Estimates for ideal, clean interfaces

ML-predicted r2SCAN+rVV10 run on hexagonal Zr5Si3(10-10) on perovskite YScO3(100) (remark: this method failed a lab check: work of separation) finished: work of separation = 2.23 J/m²
ML-predicted r2SCAN+rVV10 run on Cmcm NiB(110) on Pm-3m CoGa(110) finished: work of separation = 3.74 J/m²